Estimates, from a fitted model

For each compound: ML-estimated θ_D [kelvin]; ML-estimated thermal conductivity [W/(cm K)]; ML-estimated volume per atom [Å³]
Al₀.₈₆₇In₀.₁₅₃Fe₀.₈₃₄Cu₀.₁₄₆ 480, 0.062, 13.34
Rh3SiGe2 350, 0.101, 14.39
Eu₈Ge₄O₃ 240, 0.0133, 23.7
SrGeO2 320, 0.0237, 16.76
CaC₁₃ 780, 0.66, 9.32
LaNi₀.₉₅Ru₀.₀₅Sn₂ 260, 0.159, 23.2
GdPd₂As₂ 240, 0.170, 18.09
YAs₀.₂₅Sb₀.₇₅ 280, 0.074, 28.0